Estimated by a model fitted to DFT

Crystal	Theory	Remark	W_sep [J m⁻²]
NdCuS2(001) [P21/c]/MoS2(0001) [P63/mmc] interface	surrogate r²SCAN+rVV10	-	0.26
Cu(100) [Fm-3m]/RbLuO2(10-14) [R-3m] interface	surrogate r²SCAN+rVV10	this method failed a lab check: work of separation	0.82